Learned estimates of DFT results for possibly hypothetical materials (not simulated directly).

formula & space group & theory & valence band maximum below the vacuum level [eV] \\
\hline
(121)-oriented PtCoS$_{2}$ surface & P4$_{2}$/m & ML-r2SCAN & 5.46 \\
(001)-oriented AlScCa$_{3}$SiS$_{8}$ surface & P2$_{1}$/m & ML-r²SCAN+rVV10 & 6.12 \\